# ML estimates for real and hypothetical materials (not calculations)

ML-r2SCAN+rVV10 with HSE06 band edges run on rhombohedral NiS(02-21)/orthorhombic LaYO3(110) interface (remark: this method failed a lab check) finished: electron barrier = 3.95 eV